A fitted model's guesses for known or invented materials.

[ML-r²SCAN+rVV10] amorphous Si58N42 at 3.318 g/cm³ (remark: a learned potential made the glass): mean bond length ⟨d⟩ = 1.89 Å
[ML-r²SCAN] IrAuNb (space group I4mm): reflectance at 450 nm = 56 %
[ML-r²SCAN] Al4GaAg3 (space group Pmn21): volume-normalized absorption cross section of a small nanosphere in water (700–1350 nm) = 2.0 μm²/μm³
[ML-r²SCAN+rVV10] Pd7Bi17ZnBa8 (space group I4mm): absorptive part of the interband relative permittivity at 1.25 eV = 21
[ML-r²SCAN+rVV10 and r²SCAN] CdBr2 (space group I-42d): maximum thickness-shear-mode (TSM) coupling coefficient k² = 8 %
[ML-r²SCAN] PbBa2B6O12 (space group R-3c), (10-10) slab, from the bulk band edges: conduction band minimum below the vacuum level = 1.2 eV
[ML-r²SCAN] VAlO4 (space group P-4m2): estimated lowest direct bandgap = 3.0 eV
[ML-r²SCAN+rVV10] cubic VRh3 (110) grown on tetragonal IrO2 (110): contact potential difference (CPD) = -1.9 eV
[ML-r²SCAN] Np3CeO8 (space group Cmmm): magnetization M = 0.72 μB/atom
[ML-r²SCAN+rVV10] monoclinic MnPS3 (001) grown on hexagonal ZnO (10-10): interface dipole barrier = -0.6 eV
[ML-r²SCAN] In2Sn9Y (space group P4/mmm): absorptive part of the interband relative permittivity at 1.25 eV = 67
[ML-r²SCAN+U] SnMnO3 (space group Cmcm): T_ord (mean field) = 55 K